Estimates for ideal, clean interfaces

1. Ca<sub>3</sub>PN (100) with a Ba<sub>2</sub>ZnAs<sub>2</sub> (010) overlayer: ML-r2SCAN+rVV10 work of separation (WoS) 0.75 J/m2
2. Tl (0001) bonded to TaB (101): ML-r2SCAN+rVV10 (remark: this method has passed no lab check, and failed one on pairs that react) interfacial cleavage energy 1.76 J/m2
3. β-Co (111) with a MgCu<sub>2</sub> (110) overlayer: ML-r2SCAN+rVV10 work of separation (WoS) 2.98 J/m2
4. Fe<sub>4</sub>N (100) with a LaZn (110) overlayer: ML-r2SCAN+rVV10 work of separation (WoS) 2.78 J/m2